Source of all values: a machine-learned model estimating the named method's output, not calculations or measurements. Some random noise has been added.

The predicted E_bind (> 0 is attractive) for neutral defects for a pair made of a carbon interstitial defect and a substitutional molybdenum atom (C_i–Mo_Ge) in Ge, using ML-estimated HSE06, is 2.6 eV.
Here the interstitial-to-cluster binding energy for the Mg4V complex in germanium after capturing one O atom in an interstitial position (remark: all defects neutral) is given by ML-estimated HSE06 as about 5.45 eV.
The predicted binding energy (positive if they attract) (between neutral defects) for Zn_{Ge}–W_{i} in zinc-blende GeSi (ordered alloy phase), using ML-estimated HSE06, is 1.85 eV.
The binding energy Eb (neutral pair from neutral constituents, isolated defects minus complex) that ML-estimated HSE06 assigns to a Br–F defect pair (Br_Si–F_Si) in zinc-blende SiGe (an ordered alloy) is 2.3 eV.
For the binding energy of the complex (isolated defects minus complex) for neutral defects of Cd on Si's site next to Zr on Ge's site in zinc-blende SiGe (F-43m, an ordered alloy), ML-estimated HSE06 yields about 0.7 eV.
What does ML-estimated HSE06 give for the total binding energy (energy released on assembling the neutral cluster from isolated neutral defects) of a vacant site bordered by three B in substitutional positions in diamond-cubic Ge? 0.6 eV.
This section concerns Ge-site Be adjacent to an interstitial Nb atom (Be(Ge)–Nb(i)) in zincblende Si0.5Ge0.5 (F-43m, atomically ordered alloy), whose binding energy (neutral defects, energy released on pairing) in ML-estimated HSE06 is 1.8 eV.
The ML-estimated HSE06 data give the binding energy (positive if they attract) (between neutral defects) for the complex formed by a Hf interstitial defect and a Mn interstitial defect in diamond cubic Si (Fd-3m, cubic) as about 1.0 eV.
For the binding energy of the complex for neutral defects (positive means attraction) for Ba on Ge's site next to interstitial F in diamond-cubic Ge (Fd-3m), the ML-estimated HSE06 value is 1.51 eV.
